Approximate values: calculated results with some random noise added.

Based on approximate HSE06 hybrid DFT, the 3D migration barrier for migration of the phosphorus interstitial in rutile GeO$_2$ (P4$_2$/mnm, #136, triply positive) is estimated at 2.8 eV.
Question: For migration of the manganese interstitial in ordered ferroelectric ZrHfO$_4$ (Pc, #7, triply positive, unpaired electrons: 4), what is the migration barrier along [1 0 0] in approximate HSE06 hybrid DFT? Answer: about 2.09 eV.
For migration of the nitrogen interstitial in bcc Nb (Im-3m, #229), the 3D migration barrier at the approximate r2SCAN meta-GGA level of theory is about 1.40 eV.
Approximate HSE06 hybrid DFT | migration of the ruthenium interstitial in 4H-SiC (P6$_3$mc, #186, net charge 0) | barrier to migration along the (0 0 1) plane | 1.33 eV
For migration of the zinc interstitial in rock-salt MgO (Fm-3m, #225, doubly positive), we find the approximate HSE06 hybrid DFT 3D migration barrier to be about 1.17 eV.
Checked the approximate r2SCAN meta-GGA 3D migration barrier for migration of the lanthanum interstitial in bixbyite In$_2$O$_3$ (Ia-3, #206, triply positive) and got about 2.49 eV.
